Machine-learning estimates for possibly hypothetical materials (not simulated directly)

We ran ML-HSE06 on ScZrCa3SrN5 [R-3m] and found that its formation energy is -1.27 eV per atom. When amorphous 75ZnO-13WO₃-12GeO₂ (mol%) is calculated with ML-r²SCAN+rVV10 (remark: a learned potential made the glass), the formation energy is -1.75 eV/atom. We ran ML-r²SCAN on Tc in Cu at 650 K and found that its free energy of segregation to grain boundaries is -0.30 eV. We ran ML-r²SCAN on amorphous Al55Si45 oxynitride with 12% N (remark: a learned potential made the glass) and found that its static dielectric constant is 6.79. We ran ML-r²SCAN on Co2YC2 [Fddd] and found that its formation energy is -0.19 eV per atom. When LaAgGeSe3 [P21] is calculated with ML-r²SCAN+rVV10, the formation energy is -1.07 eV per atom. When the (116) facet of K2Ba3Np2Te6Au4 [I4mm] (from the bulk band edges) is calculated with ML-HSE06, the ionization energy is 4.06 eV. When AgTa2C [P6_3/mmc] is calculated with ML-r²SCAN, the plasma frequency is 4.49 eV. When AlPSeS3 [P1] is calculated with ML-r²SCAN, the hole mass is 1.20 m_e. We ran ML-r²SCAN on PtSn on SiGe(001) and found that its interface energy is 0.51 J/m². We ran ML-r²SCAN+rVV10 with HSE06 band edges on Pt(111) on YOF(0001) (rhombohedral oxyfluoride structure) and found that its electron barrier is 4.34 eV. When SnThS [I4/mmm] is calculated with ML-r²SCAN, the bulk modulus is 95 GPa. When the (013) facet of PtBr [Pnma] is calculated with ML-r²SCAN, the surface energy is 0.13 J/m². When Fe4NbAl [F-43m] is calculated with ML-r²SCAN, the plasma frequency is 3.19 eV. When the (100) facet of Zr2ZnSr2O7 [P-42_1m] is calculated with ML-r²SCAN, the surface energy is 1.14 J/m². When Hf2Pt18WAu [P-31m] is calculated with ML-r²SCAN, the plasma frequency is 3.50 eV. When the (101) facet of In14YbSr7Rb7As22 [P4_2/mmc] is calculated with ML-r²SCAN, the surface energy is 0.51 J/m². When melt-quenched amorphous lithium zinc silicon aluminum oxide (Li0.48Zn0.29Si0.12Al0.11O0.935) is calculated with ML-r²SCAN with HSE06's shift (remark: a learned potential made the glass; this method failed a lab check), the predicted Tauc gap is 3.92 eV. We ran ML-r²SCAN on Pt2Na [Fd-3m] and found that its shear modulus is 70 GPa. We ran an ML model of a dielectric-dependent hybrid + spin-orbit coupling on the junction between β-Al0.75In0.5Ga0.75O3 and β-Ga1.25Al0.75O3 on a (010) β-Ga2O3 substrate (remark: this method failed a lab check) and found that its hole barrier from the first layer into the second is 0.02 eV. When Si0.46875Ge0.40625Sn0.125/Si0.9375Ge0.0625 on Ge(110) is calculated with ML-HSE06 + spin-orbit coupling (remark: this method failed a lab check), the electron barrier from the first layer into the second is -0.28 eV. When Al2GaLiO5 [Ima2] is calculated with ML-r²SCAN (remark: without LO-TO splitting), the highest zone-center phonon is 863 cm⁻¹. We ran ML-r²SCAN on the (100) facet of Sc2Zr4PN [P4/nmm] and found that its work function is 3.35 eV. We ran ML-HSE06 + spin-orbit coupling on the junction between AlSb and Al0.75In0.25Sb on a (001) AlSb substrate (remark: this method failed a lab check) and found that its electron barrier from the first layer into the second is 0.02 eV. We ran ML-r²SCAN+rVV10 on bilayer NbTe2Br2 (space group 12) (remark: this method failed a lab check) and found that its work of separation is 0.239 J/m². We ran ML-r²SCAN with HSE06 band edges on N-site Si in MgCN2 [R-3m] (remark: further charges may be stable) and found that its transition level above valence band (+1/0) is 2.18 eV. When a vacant C site in C9H12O4 [P-1] (at the chemical potential limit most favorable to the defect) is calculated with ML-r²SCAN+rVV10 with HSE06 band edges (remark: further charges may be stable), the formation energy with Fermi level in mid gap is 0.47 eV. We ran an ML model of the study of a defect (r²SCAN+rVV10, against HSE06's band edges) on Ba on Sc's site in ScCsSe2 [R-3m] (remark: further charges may be stable) and found that its defect's formation energy in mid-gap, under the growth that favours it is 1.04 eV. When the (01-15) facet of HfSc2CaS6 [R3] is calculated with ML-r²SCAN+rVV10, the ionization energy is 6.18 eV. When melt-quenched amorphous tantalum titanium niobium silicon oxide (Ta0.44Ti0.37Nb0.13Si0.06O2.285) is calculated with ML-r²SCAN (remark: a learned potential made the glass), the static dielectric constant is 21.0. When MnGe15O32 [Fmmm] is calculated with ML-r²SCANh, the predicted band gap is 3.13 eV. We ran ML-r²SCAN on GeTa2O6 [Cc] and found that its static dielectric constant is 35.4.